Estimates for ideal, clean interfaces

surrogate r2SCAN+rVV10 run on Pnma IrGe(011) on Fm-3m InTe(100) finished: work of separation = 1.22 J/m²
surrogate r2SCAN+rVV10 run on rhombohedral RbLaO2(0001) grown on hexagonal MoTe2(0001) finished: work of separation = 0.28 J/m²
surrogate r2SCAN+rVV10 run on C2/m Ni3Sn4(100) on P-3m1 Sm2O2S(0001) (remark: this method failed a lab check: work of separation) finished: work of separation = 1.29 J/m²
surrogate r2SCAN+rVV10 run on cubic TmTl(110) grown on trigonal SrZn2As2(0001) (remark: this method failed a lab check: work of separation) finished: work of separation = 1.55 J/m²
surrogate r2SCAN+rVV10 run on hexagonal Ti3Al(0001) grown on cubic PrMg(110) finished: work of separation = 2.44 J/m²
surrogate r2SCAN+rVV10 run on cubic ScSe(100) grown on cubic TiTc(110) finished: work of separation = 2.21 J/m²
surrogate r2SCAN+rVV10 run on tetragonal CdZnTe2(001) [zincblende (100)] grown on cubic Ca4Al6O13(100) finished: work of separation = 0.78 J/m²
surrogate r2SCAN+rVV10 run on cubic ZrC(100) grown on hexagonal Hf(10-11) finished: work of separation = 3.31 J/m²
surrogate r2SCAN+rVV10 run on cubic LuIr2(110) grown on monoclinic InTaO4(110) (remark: this method failed a lab check: work of separation) finished: work of separation = 2.71 J/m²
surrogate r2SCAN+rVV10 run on cubic YNi2(100) grown on rhombohedral BaSnF6(10-10) (remark: this method failed a lab check: work of separation) finished: work of separation = 3.51 J/m²
surrogate r2SCAN+rVV10 run on P6222 TaGe2(0001) on I4/mmm Ba2ZrO4(001) (remark: this method failed a lab check: work of separation) finished: work of separation = 1.25 J/m²
surrogate r2SCAN+rVV10 run on Rh(001) deposited on NbO(110) (niobium monoxide type) (remark: this method has passed no lab check, and failed one on pairs that react) finished: work of separation = 4.06 J/m²
surrogate r2SCAN+rVV10 run on hexagonal Ti2GaN(0001) grown on orthorhombic Nb2C(201) finished: work of separation = 4.52 J/m²
surrogate r2SCAN+rVV10 run on cubic RuAl(110) grown on monoclinic Nb2Se3(10-1) finished: work of separation = 1.69 J/m²
surrogate r2SCAN+rVV10 run on Pm-3m NbIr3(110) on Pm-3m LaCd(111) finished: work of separation = 3.95 J/m²
surrogate r2SCAN+rVV10 run on I4/mmm TiAl3(001) on Pm-3m Sc3InN(100) finished: work of separation = 2.74 J/m²
surrogate r2SCAN+rVV10 run on cubic TaN(100) grown on tetragonal TlInTe2(211) (remark: this method failed a lab check: work of separation) finished: work of separation = 1 J/m²
surrogate r2SCAN+rVV10 run on I4/mmm MoSi2(101) on P-62m SrAs(10-10) (remark: this method failed a lab check: work of separation) finished: work of separation = 1.88 J/m²
surrogate r2SCAN+rVV10 run on Cmcm SrSn(001) on Pnma SrCaSi(001) (remark: this method failed a lab check: work of separation) finished: work of separation = 0.92 J/m²
surrogate r2SCAN+rVV10 run on orthorhombic FeAl6(001) grown on cubic ThRh3(110) finished: work of separation = 5.27 J/m²
surrogate r2SCAN+rVV10 run on P-3m1 CaZn2P2(0001) on I-42m Ag2BaGeS4(110) finished: work of separation = 0.81 J/m²
surrogate r2SCAN+rVV10 run on TiSi2(111) [Fddd] grown on tetragonal BaHI(001) (remark: this method failed a lab check: work of separation) finished: work of separation = 0.3 J/m²
surrogate r2SCAN+rVV10 run on cubic Nb3Pt(111) grown on rhombohedral Sb2Te3(0001) (remark: this method failed a lab check: work of separation) finished: work of separation = 2.82 J/m²
surrogate r2SCAN+rVV10 run on Cmcm CaAg(111) on Fdd2 Ba3P4(100) (remark: this method failed a lab check: work of separation) finished: work of separation = 1.2 J/m²